Rough figures, taken from calculations and perturbed at random

Formula & Symmetry & Case & Theory & Remark & Result \\
\hline
hexagonal La2O3 & P-3m1 & N on O's site next to a vacancy of O & approximate HSE06 hybrid DFT & the host may rearrange around N_O(+2); a level of N_O–v_O may be missing & pair binding energy (N_O^2+ + V_O^2+ ⇌ (N_O–V_O)^4+, energy cost of separating the pair) -0.01 eV \\
α-aluminum oxide & - & (Hf_Al + Hf_Al) complex & approximate HSE06 hybrid DFT & - & pair binding energy (Hf_Al^- + Hf_Al^- ⇌ (Hf_Al–Hf_Al)^2-, energy cost of separating the pair) 2.25 eV \\
β-silicon carbide & - & (V_Si + C_Si) complex & approximate HSE06 hybrid DFT & C_Si–v_Si can rearrange into a lower defect; v_Si can rearrange into a lower defect & pair binding energy (neutral pair from neutral constituents, energy cost of separating the pair) 0.17 eV \\
m-hafnia & - & (H_i + F_O) complex & approximate HSE06 hybrid DFT & - & pair binding energy (F_O^- + H_i^- ⇌ (F_O–H_i)^2-, energy cost of separating the pair) 0.5 eV \\
hafnon (hafnium silicate) & - & (P_Si + B_Si) complex & approximate HSE06 hybrid DFT & - & pair binding energy (B_Si^- + P_Si^- ⇌ (B_Si–P_Si)^2-, energy cost of separating the pair) -0.36 eV \\
monoclinic ZrO2 & P21/c & F on O's site next to a vacancy of O & approximate HSE06 hybrid DFT & - & pair binding energy (Fermi level in the middle of the gap, energy cost of separating the pair) -0.26 eV \\
rutile germania & - & (V_Ge + F_O) complex & approximate HSE06 hybrid DFT & F_O–v_Ge(+2) can rearrange into a lower defect; the host may rearrange around F_O–v_Ge(+2); a lower state of F_O–v_Ge(+2) may be missing; F_O–v_Ge can rearrange into a lower defect; v_Ge(0) can rearrange into a lower defect; the host may rearrange around v_Ge(0); v_Ge can rearrange into a lower defect & pair binding energy (F_O^+ + V_Ge^0 + h⁺ ⇌ (F_O–V_Ge)^2+, energy cost of separating the pair) 1.27 eV \\
α-quartz silica & - & (Cu_i + Al_Si) complex & approximate HSE06 hybrid DFT & - & pair binding energy (neutral pair from neutral constituents, energy cost of separating the pair) 6.86 eV \\
beta-gallium(III) oxide & - & (Ge_Ga + Fe_Ga) complex & approximate HSE06 hybrid DFT & - & pair binding energy (neutral pair from neutral constituents, energy cost of separating the pair) 0.78 eV \\
zinc blende cadmium telluride & - & (As_Te + As_Te) complex & approximate HSE06 hybrid DFT & the host may rearrange around As_Te–As_Te(0) & pair binding energy (neutral pair from neutral constituents, energy cost of separating the pair) 0.24 eV \\
ZrSiO4 & I41/amd & Al on Si's site next to a vacancy of O & approximate HSE06 hybrid DFT & - & pair binding energy (Al_Si^- + V_O^0 ⇌ (Al_Si–V_O)^-, energy cost of separating the pair) -0.18 eV \\
rock salt magnesium oxide & - & (B_Mg + Al_Mg) complex & approximate HSE06 hybrid DFT & Al_Mg–B_Mg(-3) can rearrange into a lower defect; Al_Mg–B_Mg(-3) has rearranged away from the named sites; the host may rearrange around Al_Mg–B_Mg(-3); some electrons of Al_Mg–B_Mg(-3) may be the host's own; Al_Mg–B_Mg can rearrange into a lower defect; some electrons of B_Mg(-2) may be the host's own & pair binding energy (Al_Mg^+ + B_Mg^2- + 2 e⁻ ⇌ (Al_Mg–B_Mg)^3-, energy cost of separating the pair) 1.83 eV \\